Neural-network predictions for materials that may not exist (not calculations)

At the ML-r2SCAN+U and HSE06 level, CaFe3(CO3)4 in R3 shows an electronic permittivity of 2.98.